A fitted model's guesses:

formula, symmetry, theory, cohesion energy [eV/atom]
Ge6TeMoO12, No. 160, ML-r²SCAN, 4.73